NaSbS₂ (#166) | ML-r2SCAN | shear modulus: 29.1 GPa